Estimates from a network trained on simulations for materials that may not exist (not first-principles results).

Calculations on Ir3La2Se4Zn (P-4m2) with ML-r²SCAN yield an elastic constant (C13) of 96 GPa.
With ML-r2SCAN+rVV10 shifted to the HSE06 gap, we obtain for Te3P8S9 (Cc) a birefringence at 589 nm of 0.56.
With ML-r²SCAN, we obtain for Fr3PbSb2Sc3 (P-3m1) a volume of 39.2 Å³ per atom.
With ML-r²SCAN, we obtain for Hg2Y3 (P4/mbm) an elastic constant (C13) of 52 GPa.
With ML-r²SCAN, we obtain for Y8Ga3Cu5Ni (I222) a transverse sound speed of 2.30 km/s.
With ML-r2SCAN+rVV10, we obtain for AuLi8O2 (C2/m) a formation energy with spin-orbit coupling of -1.20 eV/atom.
Calculations on Pt6InAs (P4/mmm) with ML-r²SCAN yield a Poisson ratio of 0.411.
Calculations on RuAl(110) on Ta2C(01−12) (anti-CdI2 structure) with ML-r2SCAN+rVV10 (remark: this method failed a lab check) yield a work of adhesion (at most twice the metal's surface energy) of 3.96 J/m².
With ML-r2SCAN+rVV10, we obtain for HoSe4Y2 (Cmcm) a reflectance (dip in reflectance) of 11.8 %.
Calculations on Na2O6Pd2Te (C2/m) with ML-r²SCAN yield a gap slope with pressure of 5 meV/GPa.
With ML-r²SCAN, we obtain for IrO6Pd3Ti (P3m1) an elastic constant (C44) of 36.8 GPa.
Calculations on a vacancy on the Ag sublattice in wurtz-stannite Ag2CdS4Si (growth conditions giving the lowest defect formation energy) with ML-r2SCAN with HSE06 band edges (remark: further charges may be stable) yield a formation energy with Fermi level at valence band top (charge -1) of 1.05 eV.
Calculations on BiPt9Sc2 (Pm) with ML-r²SCAN yield a formation energy with spin-orbit coupling of -0.67 eV/atom.
Calculations on Bi4Cu4W7O29(SO3) (P1) with ML-r²SCAN yield a cohesive energy of 5.46 eV/atom.
With ML-r2SCAN+rVV10 shifted to the HSE06 gap, we obtain for S4SiSr2 (I-43d) an estimated onset above band gap of 0.427 eV.
Calculations on LaHoSiMoRh3 (P2/m) with ML-r²SCAN yield an interband ε2 (0.5 eV) of 53.